Estimates, from a fitted model

# ML-estimated band gap energy [eV]; ML-estimated Debye temperature [K]; ML-estimated volume per atom [Å³]
RbCeCdSe3 | 2.3 170 31
In0.9Ga0.1Sb | 0.24 210 34
Sm0.06Gd1.94CCl2 | 0.42 242 23
Ca0.2Eu0.8Zn2As2 (P-3m1) | 1.0 263 22
Ce3Fe0.1Ga1.3In0.3S7 | 2.1 277 23
YP6 (No. 221) | 0.72 375 19.8
K2Ga2S4.5O0.5 | 3.2 239 25
Ba3Al2.25In0.75As5 | 1.2 236 29
Cs3SbSe4 | 2.2 112 40
In6Si3Ir2Pb3Se22 | 1.6 174 27
KLaS3 | 2.7 240 27
V7Cu3O19 | 1.6 421 11.5
Ba4RuO6 | 1.0 291 17.2
GeS0.9Se0.1 | 1.5 267 21
CeIrO3 | 1.3 346 12.4
RbB5Te8 | 1.6 160 28